Calculated results with some random noise added

approximate HSE06 predicts that a complex of substitutional Zn on the Al sublattice and a V_Al vacancy in wurtzite AlN (remark: Zn_Al–v_Al can rearrange into a lower defect) has a transition level below conduction band (-2/-3) of 2.87 eV. approximate HSE06 gives a nearest-neighbor pair of a missing O atom and substitutional Cl on the O sublattice in monoclinic ZrO2 in P21/c a +2/+1 thermodynamic level below the CBM of 1.84 eV. approximate HSE06 gives the first-neighbour pair formed by one Li atom in an interstitial position and the Fe_Ga substitutional defect in wurtzite GaN in P63mc a transition level below conduction band (+1/0) of 1.58 eV. approximate HSE06 gives the Be-on-Ga substitution immediately neighbouring substitutional Al on the Ga site in beta-Ga2O3 in C2/m a ε(+1/0) measured down from the conduction band edge of 3.51 eV.